Approximate values from a learned model for possibly hypothetical materials (not first-principles results)

| Compound | Symmetry | Functional | Crystal binding energy relative to isolated atoms [eV per atom] |
|---|---|---|---|
| Ca27Y2Si5C3 | P21/m | ML-r²SCAN | 3.19 |
| Bi4SnO7 | Pmn21 | ML-r²SCAN | 3.97 |
| HfNb4Mo5 | P4/mmm | ML-r²SCAN | 6.10 |
| Li5ReO5 | C2/m | ML-r²SCAN | 4.74 |
| La2CoAl4Ge2 | I4/mmm | ML-r²SCAN | 4.52 |
| Sr2Ag4CoAl3 | P-4m2 | ML-r²SCAN | 3.18 |
| LaZn2Ge2 | P4/nmm | ML-r²SCAN | 3.40 |
| RbAsS2 | Cm | ML-r2SCAN+rVV10 | 3.24 |
| Ba2SrYSe4 | P2/m | ML-r2SCAN+rVV10 | 5.00 |
| AlIr2O6 | P42/mnm | ML-r²SCAN | 5.47 |
| AlIrSi | I41md | ML-r²SCAN | 5.83 |
| TaMo7 | Im-3m | ML-r²SCAN | 6.00 |
| HoNiSn | P-62m | ML-r²SCAN | 4.73 |
| Sr2GaAs | Amm2 | ML-r2SCAN+rVV10 | 3.44 |
| TiNbV4Co10 | P21 | ML-r²SCAN | 4.94 |
| IrCrOS2 | C2/m | ML-r²SCAN | 4.88 |
| RbMnP | P4/nmm | ML-r²SCAN | 3.11 |
| ScMnAu4 | P4/mmm | ML-r²SCAN | 4.06 |
| MgN7 | Imma | ML-r2SCAN+rVV10 | 4.27 |
| Al5NpIn3 | P63/mcm | ML-r²SCAN | 3.28 |
| GaISCl3 | P-43m | ML-r2SCAN+rVV10 | 2.72 |
| Mn8Ca7PdO16 | P-1 | ML-r²SCAN | 5.22 |
| K2LiGaAs2 | Cmce | ML-r²SCAN | 2.72 |
| MnAl2Si3 | Cm | ML-r²SCAN | 4.06 |